Machine-learning estimates, not calculations

Fm-3m TiN(100) on Pbcn FeAl3Si2(100) by estimated r²SCAN+rVV10 → work of interfacial separation 1.49 J/m^2